{"compound": "BaSrSn2Se3S", "space_group": "P21", "method": "ML-r²SCAN", "ion-clamped dielectric constant": 7.61}
{"compound": "Zr0.8Ba0.2O1.8/4H-SiC insulator-semiconductor interface", "method": "ML-r2SCAN with hybrid band edges", "remark": "a learned potential made the glass; this method failed a lab check", "CBO (Zr0.8Ba0.2O1.8 relative to 4H-SiC) [eV]": 0.40}